| Compound | Symmetry | Theory | K0 [GPa] |
|---|---|---|---|
| Y4As2P | I-43d | ML-r2SCAN | 80 |
| rhombohedral Ag5NiLaCa3 | No. 160 | ML-r2SCAN | 50.1 |
| RbNa2Y2ScSe3S3 | Pm | ML-r2SCAN | 44.0 |
| rhombohedral InBiTe2 | No. 160 | ML-r2SCAN | 21.8 |
| tetragonal PdPt3Mg4 | No. 139 | ML-r2SCAN | 129 |
| orthorhombic Ta3YO6 | No. 65 | ML-PBEsol | 200 |
| tetragonal Ni8Al3PaB24 | No. 123 | ML-r2SCAN | 229 |
| Fe4Co2Sn2C | I4/m | ML-r2SCAN | 138 |
| tetragonal calcium diazenide | No. 139 | ML-r2SCAN | 77 |
| YTa30C31 | R-3 | ML-r2SCAN | 327 |
| orthorhombic KB3CN2 | No. 63 | ML-r2SCAN | 92 |
| orthorhombic Al2Mg5Sr | No. 71 | ML-r2SCAN | 39.0 |